Estimates, from a fitted model

H$_2$O$_5$SSi -> ML-estimated band-gap energy: 7.5 eV

WO4 -> ML-estimated work function: 6.90 eV

Br$_8$CsPb$_2$Rb$_3$ -> ML-estimated shear modulus: 7.1 gigapascals

Mn$_4$MoN$_4$O -> ML-estimated mean atomic volume: 11.76 Å³/atom